Estimates for ideal, clean interfaces

P63/mcm Zr5Al3C(0001) on R3m InSe(0001) by ML-predicted r2SCAN+rVV10 (remark: this method failed a lab check: work of separation) → work of separation 1.74 J/m²